Estimates for ideal, clean interfaces

Task: estimate the estimated r2SCAN+rVV10 result for I-4 Ni3P(110) on Pm-3m PrHg(110).
Answer: work of separation 2.48 J/m²

Q: What does estimated r2SCAN+rVV10 give for Ag2ZnSnS4 (001) with a BeTe (100) overlayer?
A: The work of separation is 1.6 J/m².

Task: estimate the estimated r2SCAN+rVV10 result for the δ-MoN-type MoN (0001)–Al (111) interface (remark: this method has passed no lab check, and failed one on pairs that react).
Answer: work of separation 3.09 J/m²

Q: What does estimated r2SCAN+rVV10 give for CaGe2O5 (010) with an AlB2 (0001) overlayer (remark: this method failed a lab check: work of separation)?
A: The work of separation is 1.06 J/m².